Machine-learning estimates.

formula; space group; method; magnetisation [T]
CaMn2O8P2; C2/c; ML-HSE06; 0.000